Estimates, from a fitted model

# ML-estimated band gap [eV]; ML-estimated heat of formation [eV atom⁻¹]; ML-estimated volume per atom V₀ [Å³]; ML-estimated modulus of compression [GPa]
GaCoO$_2$ [R-3m, rhombohedral] is 2.3, -1.68, 10.4, 190
RbGd(TeO$_3$)$_2$ is 3.6, -2.02, 17.8, 40
Ca$_3$Dy$_2$O$_7$ is 5.0, -3.46, 14.3, 110
Cu$_{0.06}$Ni$_{0.94}$Lu$_2$S$_4$ is 1.3, -1.70, 20, 77
CuN2.97C0.03 is 4.0, 0.73, 13.3, 17
CsAlBr$_3$ is 4.2, -1.63, 36, 12
CaCu$_2$O$_2$ is 3.3, -1.63, 13.4, 90
Sr$_6$In$_2$SnS$_{11}$ is 2.8, -1.74, 25, 47
Cr$_{0.97}$Mo$_{0.03}$Cl$_2$ is 3.1, -1.35, 23, 23
AgInGa$_4$S$_8$ is 2.7, -0.80, 22, 44
K$_2$Gd$_2$Sb$_2$S$_9$ is 2.0, -1.22, 26, 30
Na2Al1.4In0.6SiS6 is 3.6, -1.22, 23, 26
SrNb$_2$Bi$_2$Te$_9$ is 0.33, -0.53, 31, 36
AuAsSe4 is 1.2, -0.07, 26, 19
Co$_{2.87}$Ni$_{0.13}$O$_4$ [Fd-3m, cubic] is 1.4, -1.35, 9.4, 220
Al$_{0.01}$Ga$_{0.99}$As is 1.4, -0.41, 23, 74
Ca1.7Sr0.3IrO4 is 0.58, -2.31, 12.7, 140
Al$_2$CuAgSe$_4$ is 2.6, -0.75, 23, 66
Y$_2$Se$_3$ is 2.2, -2.14, 28, 55
Cs$_3$Ta$_2$MnTe$_{11}$ is 0.73, -0.62, 37, 17
WSe$_3$ is 1.0, -0.35, 23, 32
Al$_{0.1}$In$_{1.9}$CuS$_{3.5}$ is 1.5, -0.68, 22, 62
Ba$_{0.7}$Ca$_{0.3}$O is 4.5, -2.98, 19.0, 80
Fe$_{0.2}$Sc$_{0.8}$AgS$_2$ is 1.4, -1.20, 19.3, 74